Machine-learning estimates, not calculations

## ferroelectric orthorhombic HfO2, Nb dopant on a Hf site neighboring a Sn dopant on a Hf site
ML-HSE06 results
remark: shallow levels aren't counted
transition level below conduction band (-4/-5): 0.1 eV

## diamond cubic Si (Fd-3m), interstitial C next to interstitial Mn
ML-HSE06 results
remark: shallow levels aren't counted
transition level above valence band (0/-1): 1.04 eV

## 4H-SiC, Pt dopant on a Si site neighboring a Ti dopant on a Si site
ML-estimated HSE06 results
remark: shallow levels aren't counted
transition level above valence band (+1/0): 0.32 eV

## beta-Ga2O3, Fe dopant on a Ga site neighboring a Ti dopant on a Ga site
ML-predicted HSE06 results
remark: shallow levels aren't counted
transition level above valence band (+1/0): 3.28 eV